Learned estimates of DFT results for known or invented materials (not first-principles results)

With ML-r²SCAN with HSE06 band edges, we obtain for N at the O position in HgCd2O3 (R-3m) (remark: further charges may be stable) an E(0/+) - E_VBM of 0.7 eV. With ML-r²SCAN+U, we obtain for LiNbCl6 (lithium hexachloroniobate) (R-3) (remark: without LO-TO splitting) a highest-frequency Γ mode without LO–TO splitting of 376 cm⁻¹.